Approximate values from a learned model for materials that may not exist:

## Ca2CdO2Cl2 (C2/m)
ML-r2SCAN meta-GGA results
high-frequency relative permittivity: 3.3